ML-r²SCAN+rVV10 predicts that monolayer PbI2 on NbS2 has an energy per unit area to separate the interface into unrelaxed slabs of 0.20 J/m². ML-r²SCAN+rVV10 gives lead(111)/single-layer arsenene an energy per unit area to separate the interface into unrelaxed slabs of 0.41 J/m². ML-r²SCAN+rVV10 predicts that iridium oxide (110)/single-layer WSi₂N₄ has an energy per unit area to separate the interface into unrelaxed slabs of 0.55 J/m². ML-r²SCAN+rVV10 predicts that monolayer PdSe2 on Ag(100) has an energy per unit area to separate the interface into unrelaxed slabs of 1.00 J/m². ML-r²SCAN+rVV10 predicts that monolayer HfS2 on As(01-12) has an energy per unit area to separate the interface into unrelaxed slabs of 0.34 J/m². ML-r²SCAN+rVV10 gives Ti₃C₂Cl₂/single-layer MoSSe (Se side down) an energy per unit area to separate the interface into unrelaxed slabs of 0.29 J/m². ML-r²SCAN+rVV10 gives cobalt disilicide (111)/single-layer zirconium nitride chloride an energy per unit area to separate the interface into unrelaxed slabs of 0.27 J/m². ML-r²SCAN+rVV10 predicts that cobalt disilicide (110)/single-layer antimony telluride has an energy per unit area to separate the interface into unrelaxed slabs of 1.19 J/m². ML-r²SCAN+rVV10 gives zinc(10-10)/single-layer hafnium disulfide an energy per unit area to separate the interface into unrelaxed slabs of 0.43 J/m². ML-r²SCAN+rVV10 gives monolayer PdSe2 on TaN(100) an energy per unit area to separate the interface into unrelaxed slabs of 3.73 J/m². ML-r²SCAN+rVV10 gives ruthenium(11-20)/single-layer bismuth oxychloride an energy per unit area to separate the interface into unrelaxed slabs of 0.87 J/m². ML-r²SCAN+rVV10 gives PdIn₂(111)/single-layer zirconium disulfide an energy per unit area to separate the interface into unrelaxed slabs of 0.69 J/m².